ML estimates for possibly hypothetical materials (not calculations)

MgAuPtIn [F-43m] by ML-r²SCAN => real permittivity ε′ at 633 nm -8
Ca1 Cu1 Sn1 [#187] by ML-r²SCAN => real permittivity ε′ at 633 nm 7
As2 Hf9 Mn1 Se9 [#8] by ML-r²SCAN => real permittivity ε′ at 633 nm 5
Ag1 Ca2 Ga4 Rh4 Zn3 [#166] by ML-r²SCAN => real permittivity ε′ at 633 nm -7
As8 Ni1 Pd1 Sr10 [#142] by ML-r²SCAN => real permittivity ε′ at 633 nm 6
Ga1 Mg2 Si1 [#11] by ML-r²SCAN => real permittivity ε′ at 633 nm 17
La1 Li1 Sn1 [#186] by ML-r²SCAN => real permittivity ε′ at 633 nm 4
In1 La1 Ta1 Zn1 [#216] by ML-r²SCAN => real permittivity ε′ at 633 nm 0
Ba1 Hf1 Se3 [#194] by ML-r2SCAN+rVV10 => real permittivity ε′ at 633 nm 9
Ir9 Nb2 Zn1 [#123] by ML-r²SCAN => real permittivity ε′ at 633 nm 12
B1 In9 Mg8 Ni8 Sm11 [#111] by ML-r²SCAN => real permittivity ε′ at 633 nm -2
Nb1 Sn1 Y1 [#129] by ML-r²SCAN => real permittivity ε′ at 633 nm 7